These calculated values have been blurred a little, so none is exact

| Compound | Space group | Case | Theory | Remark | Result |
|---|---|---|---|---|---|
| 4H-SiC | P63mc | 1NN complex of the N interstitial with one C atom in place of a host Si atom | approximate HSE06 | C_Si–N_i(0) can rearrange into a lower defect; C_Si–N_i can rearrange into a lower defect; N_i can rearrange into a lower defect | binding energy (positive if they attract) (between neutral defects) 2.08 eV |
| monoclinic ZrO2 | P21/c | La on Zr's site next to interstitial H | approximate HSE06 | - | neutral complex dissociation energy 4.36 eV |
| monoclinic HfO2 | - | Ca occupying one Hf site adjacent to a single O vacancy | approximate HSE06 | - | transition level above valence band (0/-1) 4.25 eV |
| α-Al2O3 | - | vacant Al site in the first coordination shell of Mg on the Al sublattice | approximate HSE06 | Mg_Al–v_Al can rearrange into a lower defect | E(-2/-3) − E_VBM 1.78 eV |
| diamond cubic Si | Fd-3m | 1NN complex of Pt on the Si sublattice with the Te-on-Si substitution | approximate HSE06 | - | location of ε(+2/+1) above the valence band edge -0.05 eV |
| HfZrO4 | - | Cu_int, q = +2, ordered ferroelectric, unpaired electrons: 1 | approximate r2SCAN | - | migration barrier (along [1 0 0]) 1.75 eV |
| α-quartz SiO2 | P3221 | carbon replacing a silicon atom paired with substitutional fluorine on the oxygen sublattice | approximate HSE06 | the host may rearrange around F_O(0) | binding energy for C_Si(0) + F_O(0) → C_Si–F_O(0) 2.26 eV |